{"formula": "glassy ZrO₂-Al₂O₃-Nb₂O₅-Y₂O₃ (molar ratio 55.1:18.1:17.4:9.4)", "xc": "ML-r²SCAN+rVV10", "remark": "a learned potential made the glass", "formation energy relative to the pure elements [eV per atom]": -3.38}